Surrogate-model predictions

Q: What does ML-HSE06 give for the nearest-neighbour pair of one Co atom in an interstitial position and a single Cu interstitial in polar orthorhombic HfO2?
A: The binding energy (positive if they attract) (Co_i(+3) + Cu_i(+2) → Co_i–Cu_i(+5)) is -0.85 eV.

Task: estimate the ML-HSE06 result for one Co atom in an interstitial position and the Fe-on-Al substitution on neighbouring sites in wurtzite AlN.
Answer: binding energy in the neutral charge state 2.47 eV

Q: What does estimated HSE06 give for the C_Si-Nb_Si pair in α-quartz SiO2 (remark: shallow levels aren't counted)?
A: The +1/0 thermodynamic level (from VBM) is 4.23 eV.

Q: What does estimated HSE06 give for In on O's site next to La on Ga's site in InGaZnO4 [P2/m] (an ordered alloy)?
A: The binding energy (Fermi level at the valence band's top) is 0.84 eV.